Estimates, from a fitted model

For each compound: ML-estimated band gap energy [eV]; ML-estimated Young's modulus [GPa]; ML-estimated highest phonon frequency [THz]
Hg3PS4Br is 2.6, 36.4, 16.6
Ba0.85Mg0.15Ag2SnSe4 (I222, No. 23) is 1.4, 36.1, 7.90
ordered EuPSe2.5Te2.5Si is 1.6, 32.7, 15.7
Ba0.12Sr1.88SnO4 is 4.5, 162, 21.1
Sr3B2P4 is 1.9, 63, 31.3
ordered Ca0.125Sr0.875MgO3 is 4.8, 145, 22.9
BaZn0.94Ni0.06SO (Cmcm, No. 63) is 3.0, 90, 17.6
NaRb2SF6 is 5.2, 34.9, 21.0
TlDyTe2 (R-3m, No. 166) is 1.0, 49.8, 4.06
As4GaH3K2O14 (P21/c, No. 14) is 4.6, 58, 48.5
Mg2SrP2 is 2.1, 101, 9.52
Ga0.71In0.29As0.73Sb0.27 is 0.70, 87, 7.60
WIrLi2O6 is 1.0, 149, 25.4
KLaGe2O6 (Pnma, No. 62) is 4.5, 119, 26.0
Fe3Sb2Br4O0.48S3.52 is 1.6, 28.8, 15.4
AsH6C4N2ClF6 is 4.7, 13.2, 87.6
P-1 SbBr3Cl8 is 2.1, 11.1, 12.7
KTa0.73Nb0.27O3 is 3.3, 241, 21.0
Sn0.08Pb0.92S is 0.47, 71, 2.96
Ag5RbTe3 is 0.61, 29.9, 4.95
Nb6Ba3Ge4O26 is 3.6, 143, 29.6
Ce3AsS5Br2 (Cc, No. 9) is 2.3, 58, 10.5
Sm2CaSe4 is 2.1, 68, 6.44
Ga0.9Sb1.1Se0.3 is 0.63, 68, 7.12